Surrogate-model predictions

- 3C-SiC, interstitial Co carrying total charge +1: surrogate HSE06 diffusion barrier 2.58 eV
- wurtzite GaN (P63mc), Mn on the Ga site next to a C_i interstitial: ML-HSE06 (remark: shallow levels aren't counted) position of the +2/+1 level above the VBM 0.64 eV
- quartz (SiO2) (P3221), substitutional Be on the Si site and a single O vacancy side by side: ML-HSE06 (remark: shallow levels aren't counted) ε(0/-1) referenced to the valence band edge 4.52 eV
- m-ZrO2, Mg on Zr's site next to Zn on Zr's site: estimated HSE06 (remark: shallow levels aren't counted) ε(-2/-4) − E_V 2.07 eV
- β-Si3N4, indium in place of one silicon atom beside substitutional aluminum on the silicon sublattice: surrogate HSE06 fixed-charge binding energy (q = 0) 0.37 eV
- bulk hexagonal BN, extra K atom between lattice sites with a single W atom replacing B as its nearest neighbour: ML-HSE06 binding energy (positive if they attract) (W_B(+1) + K_i(+1) → W_B–K_i(+2)) -0.34 eV
- wurtzite AlN, Sc_Al substitutional defect immediately neighbouring As substituting for N: surrogate HSE06 binding energy (positive if they attract) (As_N(+3) + Sc_Al(0) → As_N–Sc_Al(+3)) 0.58 eV
- monoclinic HfO2 (P21/c), Cr_i defect next to the Cu_i defect: ML-HSE06 (remark: shallow levels aren't counted) +1/0 thermodynamic level (from VBM) 4.53 eV
- TiO2, Cl on O moving with a neighbouring V_O, q = +1, rutile: ML-estimated r2SCAN migration barrier 2.45 eV
- crystalline InGaZnO4, with Ga and Zn ordered in rows, Se occupying one O site and the Mg_Ga substitutional defect side by side: ML-estimated HSE06 pair binding energy (Mg_Ga(0) + Se_O(+4) → Mg_Ga–Se_O(+4)) 2.12 eV
- α-Al2O3, carbon substituting for aluminum paired with an extra, interstitial chromium atom: ML-HSE06 (remark: shallow levels aren't counted) thermodynamic +1/0 level above the valence band 4.5 eV
- Si2N2O (Cmc21), Be_Si substitutional defect and a vacant O site on neighbouring sites: ML-predicted HSE06 binding energy (positive if they attract) (Fermi level at the valence band's top) 2.07 eV
- cubic Sc2O3 (Ia-3), N_O substitution paired with interstitial F: ML-predicted HSE06 binding energy (attraction positive) for N_O(-1) + F_i(-1) → N_O–F_i(-2) -0.15 eV
- Hf0.5Zr0.5O2 in hafnia's polar orthorhombic form, with Hf and Zr in alternate (001) planes, Li_i defect immediately neighbouring the Al_Zr substitutional defect: estimated HSE06 (remark: shallow levels aren't counted) energy of the +1/0 transition above the valence band top 0.71 eV
- YF3 (Pnma), Te hopping via vacancies, orthorhombic, on F's site, paired with a vacancy of F, charge -2: ML-estimated r2SCAN migration barrier 2.53 eV
- diamond cubic Si (Fd-3m), interstitial Cl next to interstitial vanadium (V, which isn't a vacancy): surrogate DFT-HSE06 association energy (positive means attraction) for Clᵢ⁺¹ + vanadiumᵢ⁺¹ -> (Clᵢ–vanadiumᵢ)⁺² 0.53 eV
- rock-salt MgO, complex of substitutional C on the Mg sublattice and Cl replacing an O atom: ML-predicted HSE06 binding energy (positive if they attract) (Fermi level at the valence band's top) 0.23 eV
- rhombohedral perovskite LaAlO3, 1NN complex of a single N atom replacing O with substitutional Cu on the Al site: ML-estimated HSE06 pair binding energy for a Fermi level at the conduction band's bottom -0.34 eV
- cubic Y2O3 (Ia-3), nearest-neighbor pair of a Zn atom occupying an Y site and Ga in place of one Y atom: surrogate HSE06 (remark: shallow levels aren't counted) E(-1/-3) − E_VBM 5.2 eV
- Y3Al5O12 (Ia-3d), diffusing Fe interstitials [0], garnet: ML-r2SCAN long-range migration barrier 0.52 eV
- bixbyite In2O3 (Ia-3), first-neighbour pair formed by Ti occupying one In site and one K atom in an interstitial position: surrogate HSE06 reaction energy gain for Ti_In(+1) + K_i(+1) → Ti_In–K_i(+2) -0.19 eV
- TiN, Mo substituting N and migrating via a N vacancy, rock-salt: ML-predicted r2SCAN rate-limiting migration barrier 3.85 eV
- tetragonal SrTiO3 (I4/mcm), Ag_Ti-Mo_Ti pair: estimated HSE06 complex binding energy for total charge -1 0.34 eV
- cubic diamond (carbon), defect pair of the beryllium interstitial and the vanadium interstitial: ML-HSE (remark: shallow levels aren't counted) transition level above valence band (0/-1) 4.91 eV